MnTa3 (space group Fm-3m)
functional: ML-r2SCAN meta-GGA
modulus of elasticity in tension: 188 GPa

rhombohedral RhIr2Al4 (space group R-3m, rhombohedral)
functional: ML-r2SCAN meta-GGA
density: 10 g/cc

monoclinic RbYAg2Cl6 (space group Cm, monoclinic)
functional: ML-r²SCAN+rVV10
estimated band gap in the presence of spin-orbit coupling: 3.0 eV

InAs/In0.0625Al0.1875Ga0.75Sb heterostructure (substrate: InP(001))
functional: ML-HSE06 + spin-orbit coupling
estimated bandgap of In0.0625Al0.1875Ga0.75Sb: 0.7 eV

rhombohedral La6RhO12 (space group R-3, rhombohedral), for T = 300 K
functional: ML-r2SCAN meta-GGA
median lifetime of heat-carrying phonons: 14 ps

orthorhombic Sc2Pt4Al3 (space group Cmce, orthorhombic)
functional: ML-r2SCAN meta-GGA
ε2^inter(3 eV): 12

orthorhombic Mg3AuZn3 (space group Cmmm, orthorhombic)
functional: ML-r2SCAN meta-GGA
lowest bulk plasmon energy: 11 eV

triclinic C18H14F4Sb2O2 (space group P-1, triclinic)
functional: ML-r²SCAN+rVV10 shifted to the HSE06 gap
photon energy at which the direct absorption coefficient reaches 10 μm⁻¹: 4.4 eV

monoclinic Ca2Co2P2N (space group C2/m, monoclinic)
functional: ML-r²SCAN+rVV10
density: 4.3 g/cc

orthorhombic CrMg2Ni (space group Cmcm, orthorhombic)
functional: ML-r2SCAN meta-GGA
speed of longitudinal sound waves: 5.6 km s⁻¹

cubic CrFePtZn (space group F-43m, cubic)
functional: ML-r2SCAN meta-GGA
root mean square (RMS) electron velocity on the Fermi surface: 2.9 ×10⁵ m/s

tetragonal Cu3AuSn2 (space group P4/mmm, tetragonal)
functional: ML-r2SCAN meta-GGA
elastic stiffness constant C66: 36 GPa

triclinic BaCo(SeO4)2 (space group P-1, triclinic)
functional: ML-r²SCAN+U shifted to the HSE06 gap
n(0): 1.8

orthorhombic Ag4BrF3 (space group Pmmn, orthorhombic)
functional: ML-r2SCAN meta-GGA
energy offset of the second conduction band from the first: 2.1 eV

trigonal BiGaV2O8(10-10) (space group P-3m1, trigonal)
functional: ML-r²SCAN+U
estimated surface band gap: 2.7 eV

orthorhombic C2H5Li2NO6S (space group Pna21, orthorhombic)
functional: ML-r²SCAN+rVV10
modulus of elasticity in tension: 39 GPa

tetragonal RbCd2Br5 (space group I4/mcm, tetragonal)
functional: ML-r²SCAN+rVV10
highest zone-centre LO frequency: 198 cm⁻¹

trigonal Pb3Ta2S4 (space group P-3m1, trigonal)
functional: ML-r2SCAN meta-GGA
ε2^inter(5 eV): 8.0

tetragonal Na5(PO4)Te (space group P4/nmm, tetragonal)
functional: ML-r2SCAN meta-GGA
ZPVE: 59 meV atom⁻¹

LiZnPO4 (space group R3)
functional: ML-r²SCAN shifted to the HSE06 gap
double refraction for 589 nm light: 0.007

monoclinic Sr2Hf3S8 (space group C2/m, monoclinic)
functional: ML-r2SCAN meta-GGA
vibrational Helmholtz free energy at 298 K: -16 meV atom⁻¹

tetragonal Sc7Ga6Fe19BAs2 (space group I4mm, tetragonal)
functional: ML-r2SCAN meta-GGA
mean-field estimate of the ordering temperature: 1223 K

orthorhombic SbCoIr (space group Imma, orthorhombic)
functional: ML-r2SCAN meta-GGA
spin polarization ratio at the Fermi energy (absolute value): 0 %

orthorhombic Ba(OH)Br (space group Pnma, orthorhombic), H self-interstitial, growth conditions most conducive to defect formation
functional: ML-r²SCAN+rVV10 with HSE06 band edges
remark: further charges may be stable
E_f(q = +1, EF = E_VBM): -2.0 eV